Surrogate-model predictions

Crystal & Theory & Remark & Result \\
\hline
cubic ZrN(100)/fluorite-type PtIn$_2$(111) & estimated r2SCAN+rVV10 & - & work of separation per unit area 1.4 J m⁻² \\
Fm-3m Co2MnSi(110) on Pnma SrNbO3(010) & estimated r2SCAN+rVV10 & - & work of separation per unit area 2.4 J m⁻² \\
NiAl(110) deposited on ruthenium diboride-structured RuB$_2$(110) & estimated r2SCAN+rVV10 & this method has passed no lab check, and failed one on pairs that react & interface separation energy 3.5 J m⁻² \\
tetragonal SrHBr(001)/Nowotny–Juza LiZnP(110) & estimated r2SCAN+rVV10 & - & work of separation per unit area 0.2 J m⁻² \\
tetragonal Pt$_3$Ge(101)/orthorhombic AlGaN$_2$(100) [wurtzite (11-20)] & estimated r2SCAN+rVV10 & this method failed a lab check: work of separation & work of separation per unit area 2.4 J m⁻² \\
cubic YSe(100)/cubic ZnGa$_2$O$_4$(100) & estimated r2SCAN+rVV10 & this method failed a lab check: work of separation & work of separation per unit area 2.8 J m⁻² \\
tetragonal NbPd$_3$(001)/tetragonal TiAl(101) & estimated r2SCAN+rVV10 & - & work of separation per unit area 4.3 J m⁻² \\
cubic ZrN(100)/tetragonal TiGa$_3$(112) & estimated r2SCAN+rVV10 & - & work of separation per unit area 1.8 J m⁻² \\